Learned estimates of DFT results for possibly hypothetical materials.

The (10-1) face of monoclinic TaPd<sub>2</sub>Se<sub>3</sub> (space group P2<sub>1</sub>/m) was studied in ML-RPBE, where its adsorption energy of H by RPBE equals 0.38 eV. Within ML-r²SCAN, monoclinic CuAlOS (space group P2<sub>1</sub>/c) is found to have an energy of formation of -1.62 eV/atom. silver-germanium-silicon-sulfur glass (30 at.% Ag, 15 at.% Ge, 12 at.% Si and 43 at.% S) was studied in ML-r2SCAN with HSE06's shift (remark: a learned potential made the glass; this method failed a lab check), where its estimated Tauc gap equals 1.32 eV. Within ML-r²SCAN, Ba2GdNbO6 (space group P21/c) is found to have a bulk modulus of 137 GPa. The (10-1) face of monoclinic trisodium niobate (Na<sub>3</sub>NbO<sub>4</sub>) (space group P2/c) (from the bulk band edges) was studied in ML-r²SCAN, where its ionization energy equals 5.56 eV. the cubic Na(110)/hexagonal NiSb(10-11) interface was studied in ML-r2SCAN+rVV10 (remark: this method failed a lab check), where its work of separation equals 1.44 J/m². The (0001) face of rhombohedral cadmium zirconate (CdZrO<sub>3</sub>) (space group R-3) was studied in ML-r²SCAN, where its ionization energy equals 6.14 eV. the hexagonal TaSi<sub>2</sub>(0001)/TaN(11-20) (P-6m2) interface was studied in ML-r2SCAN+rVV10 (remark: this method failed a lab check), where its work of separation equals 4.08 J/m². Within ML-r²SCAN, the (100) surface of GaSb (space group C2/m) is found to have a work function of 4.48 eV. Within ML-r²SCAN, the (010) face of monoclinic Cs<sub>2</sub>AuSb (space group P2<sub>1</sub>/m) is found to have an ionization energy of 1.80 eV. the junction between β-Al<sub>1.5</sub>In<sub>0.25</sub>Ga<sub>0.25</sub>O<sub>3</sub> and β-AlIn<sub>0.25</sub>Ga<sub>0.75</sub>O<sub>3</sub>, pseudomorphic on β-Al<sub>0.5</sub>Ga<sub>1.5</sub>O<sub>3</sub>(001) was studied in an ML model of a dielectric-dependent hybrid+SOC (remark: this method failed a lab check), where its electron barrier from the first layer into the second equals -0.35 eV. triclinic Mg<sub>2</sub>Cu(SO<sub>4</sub>)<sub>2</sub>(AsO<sub>3</sub>)<sub>2</sub> (space group P-1) was studied in ML-r2SCAN+U, where its estimated band gap equals 2.47 eV.